In place of calculations or measurements, all entries below give a machine-learned model's estimate of what the named method would yield. Some random noise has been added.

According to ML-r²SCAN, the segregation energy (best interface site versus semiconductor bulk, negative values favour pile-up) for the hafnium interstitial where TaPd2 meets Ge(110) (remark: an idealized interface) equals -4.0 eV.
The segregation energy that ML-r²SCAN assigns to arsenic on a host lattice site at an interface site in the Tm0.9Zn0.1O1.45/Ge(100) stack (remark: an idealized interface; a learned potential made the glass) is -0.8 eV.
Property: segregation energy per dopant atom; system: one nitrogen atom in an interstitial position at the boundary between Si(100) and a film of PdGe (MnP type) (remark: an idealized interface); ML-r²SCAN value: about -1.3 eV.
For YRh2 (relaxed from COD 1537870) on Si(100) with the hafnium interstitial at the interface (remark: an idealized interface), we find the ML-r²SCAN dopant segregation energy (best interface site relative to the semiconductor interior, negative if the interface is preferred) to be -3.0 eV.
The ML-r²SCAN result for the segregation energy of interstitial sodium at the Si(111) face beneath a layer of LaSe (remark: an idealized interface) is -2.9 eV.
For the ScSi/SiGe(100) interface with one arsenic atom in place of a host Si atom (remark: an idealized interface), we find the ML-r²SCAN dopant segregation energy (positive if the dopant prefers the semiconductor interior to every interface site) to be about -1.8 eV.
System: one platinum atom in an interstitial position at the junction of Ta2AlC (MAX phase) and Si(111) (remark: an idealized interface); functional: ML-r²SCAN; segregation energy per dopant atom: -2.3 eV.
For the interfacial dopant segregation energy for a single boron interstitial at the junction of BaGe6 (relaxed from COD 4341768) and Si(110) (remark: an idealized interface), the ML-r²SCAN value is -1.4 eV.
For the Al_Ge substitutional defect where Ti2N meets Ge(100) (remark: an idealized interface), the segregation energy (dopant energy at the best interface site minus that inside the semiconductor) expected from ML-r²SCAN is -1.1 eV.
Estimated segregation energy per atom (most stable interface position minus a position inside the semiconductor) for the NiAl/Si(110) interface with the Ti_i defect (remark: an idealized interface) (ML-r²SCAN): -1.5 eV.
